Properties predicted by machine learning for possibly hypothetical materials (not calculations).

## Ba2Ca6ZnSi6O21 (space group P-1)
ML-r²SCAN + SOC results
conduction-band spin splitting Δc: 0.0 meV

## ZnHfF6 (space group Fm-3m)
ML-r²SCAN results
band gap pressure coefficient: 5 meV/GPa

## lithium barium gallium arsenide (LiBa4GaAs4) (space group Cm)
ML-r²SCAN results
D_calc: 4.97 g cm⁻³

## lithium nickel cobalt oxide (LiNiCo3O8) (space group C2/m)
ML-r²SCAN+U shifted to the HSE06 gap results
long-wavelength refractive index: 2.63

## Ag3As2Na3Sb2Te6 (space group Pc)
ML-r²SCAN+rVV10 results
cohesive energy with SOC: 2.71 eV atom⁻¹

## scandium chromium oxide (Sc2CrO6) (space group I-42m)
ML-r²SCAN results
elastic modulus c13: 106 GPa

## Lu5As2O10Cl (space group C2/m)
ML-r²SCAN results
Fröhlich polaron coupling constant for holes: 7.8

## Be6F22K2NaPd2Yb (space group P-1)
ML-HSE results
optical polarizability: 25.8 Å³ per formula unit

## C6H10NO5V (space group P-1)
ML-r²SCAN+rVV10 shifted to the HSE06 gap results
predicted excess of the optical onset over the energy gap: 0.046 eV

## calcium iron sulfide (CaFe2S4) (space group Fd-3m)
ML-r²SCAN results
lateral contraction ratio ν: 0.406

## calcium tungsten sulfide (CaWS4) (space group I41/amd)
ML-r²SCAN+rVV10 results
lateral contraction ratio ν: 0.326

## Al2Ca2O21Zn6Zr5 (space group R-3m), Zr_Al center
ML-r²SCAN with HSE06 band edges results
remark: further charges may be stable
donor ionization energy (+1/0): 0.29 eV

## europium lithium iridium hydride (EuLiIrH6) (space group F-43m)
ML-r²SCAN results
conduction-band density-of-states effective mass: 0.82 mₑ

## vanadium telluride (VTe) (space group P-6m2)
ML-r²SCAN results
universal anisotropic index: 0.33

## strontium magnesium rhodium oxide (Sr4MgRh3O12) (space group Im-3m)
ML-r²SCAN results
reflectance at 650 nm: 31.3 %

## CuPtTe4 (space group P2/m)
ML-r²SCAN+rVV10 results
imaginary part of the dielectric constant due to interband transitions at 3 eV: 7.8

## chromium rhodium sulfide (CrRhS3) (space group R-3)
ML-r²SCAN+rVV10 results
c-axis electron effective mass: 0.93 mₑ

## Zr-Ni-Al compound Zr2NiAl (space group Amm2)
ML-r²SCAN results
imaginary part of the dielectric constant due to interband transitions at 1.5 eV: 25.1

## Cs9Cu12Ga5O30Sc4 (space group Pmma)
ML-HSE results
predicted minimum vertical band gap in the presence of SOC: 2.72 eV

## NbRu3 (space group I4/mmm)
ML-r²SCAN results
Debye temperature (ΘD): 464 K

## La-Pd-Ga compound LaPd2Ga (space group Pnma)
ML-r²SCAN results
L* (CIELAB colour): 77.4

## Al6Ir4RuSi2Sr (space group I-4m2)
ML-r²SCAN results
absorption cross section per unit volume of a small sphere in water from 700 to 1350 nm: 6.05 μm²/μm³

## C6H10O2S (space group Pnma)
ML-r²SCAN shifted to the HSE06 gap results
refractive index along the c axis at 589 nm: 1.65

## La-Zn-Ga compound LaZnGa11 (space group C2/m)
ML-r²SCAN results
imaginary part of the dielectric constant due to interband transitions at 3 eV: 11.9